Crystal, Space group, Functional, Remark, Result
monoclinic Pb3Ir2Al3Ca6F33, "C2, no. 5", ML-r2SCAN+rVV10, -, electron effective mass 12 mₑ
77SiO2·23SrO glass, -, ML-r2SCAN+rVV10, a learned potential made the glass, density ρ 2.9 g cm⁻³
Sc7AlIn2GaCu2Ag, I4/mmm, ML-r²SCAN, -, bulk elastic modulus 84 GPa
(010)-oriented orthorhombic CdBa2GeS4 surface, "Pmn21, no. 31", ML-r2SCAN+rVV10, -, E_vac − E_VBM 4.8 eV
zircon-type YVO4(100)/rhombohedral Ag3AsSe3(11-20) heterojunction, -, ML-r2SCAN+rVV10 with HSE06 band edges, -, valence band offset of the film with respect to the substrate -3.6 eV
C2/m CuAl(11-2) on R-3 La4Ti3O12(01-12), -, ML-r2SCAN+rVV10 with HSE06 band edges, this method failed a lab check, n-SBH 0.7 eV
Rh3Ti on an a-ZrO2 substrate, -, ML-r²SCAN, a learned potential made the glass, work of separation with slabs frozen at the interface geometry 2.4 J/m^2
"In0.0625Al0.9375As0.6875P0.3125–In0.4375Al0.5625As0.875P0.125 heterointerface, (001) orientation, at the in-plane lattice constant of AlAs0.4375P0.5625", -, ML-HSE06+SOC, this method failed a lab check, conduction band offset of the second layer with respect to the first layer 0.1 eV
Cu(111) on Ti2N(101) (anti-rutile structure), -, ML-r2SCAN+rVV10, this method failed a lab check, ideal work of separation (W_sep) 2.8 J/m^2
monoclinic La5MgSb6, "C2/m, no. 12", ML-r2SCAN+rVV10, -, predicted bandgap 0.0 eV
Ge29As22Se42S7 glass, -, ML-r2SCAN+rVV10, a learned potential made the glass, density ρ 4.4 g cm⁻³
orthorhombic CdK2I2Br2, "Ama2, no. 40", ML-r2SCAN+rVV10, -, electron effective mass 0.4 mₑ